Compound  Method  Remark  Young's modulus [GPa]
Ga$_{0.09}$Si$_{0.38}$Te$_{0.29}$Se$_{0.24}$ glass  ML-r²SCAN+rVV10  a learned potential made the glass  28.0